compound & functional & specific mass [g/cm3] \\
\hline
S45Sb41Si14 glass & an ML model of a learned potential & 3.77 \\
SiO2–Al2O3–Y2O3 glass (55.1 mol% SiO2, 26.8 mol% Al2O3, 18.1 mol% Y2O3) & an ML model of a learned potential & 3.26 \\
SiO2–Ta2O5–TiO2 glass (79.8 mol% SiO2, 12.4 mol% Ta2O5, 7.9 mol% TiO2) & an ML model of a learned potential & 3.29 \\
Ge0.52Al0.48O1.28N0.32 glass & an ML model of a learned potential & 3.52 \\
amorphous Sb8Te92 & an ML model of a learned potential & 6.00 \\
SiO2-Y2O3 glass (molar ratio 90.7:9.3) & an ML model of a learned potential & 2.64 \\
Te64Ge22Se14 glass & an ML model of a learned potential & 5.13 \\
amorphous Ge29S41As30 & an ML model of a learned potential & 3.56 \\